silicon lanthanum scandium oxide glass (Si0.73La0.2Sc0.07O1.865) was studied in ML-HSE06 (remark: a learned potential made the glass), where its estimated electronic gap counting tail states equals 5.82 eV.

amorphous Ge47Te53 was studied in ML-HSE06 (remark: a learned potential made the glass), where its estimated Eg (without band tails) equals 1.21 eV.

Within ML-r2SCAN, Si18Al17.2Ti4.8O37.2N22.8 glass (remark: a learned potential made the glass) is found to have an estimated electronic gap counting tail states of 2.07 eV.

La20.8Si16.2Al1.5O52.9N8.6 glass was studied in ML-r2SCAN (remark: a learned potential made the glass), where its estimated electronic gap counting tail states equals 3.60 eV.

amorphous Si55Al45 oxynitride with 22% N was studied in ML-r2SCAN (remark: a learned potential made the glass), where its estimated electronic gap counting tail states equals 3.71 eV.

amorphous Se26Ga37S37 was studied in ML-HSE06 (remark: a learned potential made the glass), where its estimated Eg (without band tails) equals 2.80 eV.

silicon strontium magnesium oxide glass (Si0.53Sr0.3Mg0.17O1.53) was studied in ML-r2SCAN (remark: a learned potential made the glass), where its estimated electronic gap counting tail states equals 4.33 eV.

scandium tantalum oxide glass (Sc0.69Ta0.31O1.81) was studied in ML-HSE06 (remark: a learned potential made the glass), where its estimated electronic gap counting tail states equals 4.91 eV.

S-Si-Ge glass (23 at.% Si and 13 at.% Ge, balance S) was studied in ML-r²SCAN+D3 (remark: a learned potential made the glass), where its estimated Eg (without band tails) equals 2.64 eV.

silicon yttrium tantalum oxide glass (Si0.57Y0.25Ta0.18O1.965) was studied in ML-HSE06 (remark: a learned potential made the glass), where its estimated electronic gap counting tail states equals 5.30 eV.

Within ML-r2SCAN, amorphous Si57La38Ti5 oxide (remark: a learned potential made the glass) is found to have an estimated electronic gap counting tail states of 3.90 eV.

Within ML-HSE06, Se-As glass (45 at.% As, balance Se) (remark: a learned potential made the glass) is found to have an estimated Eg (without band tails) of 2.15 eV.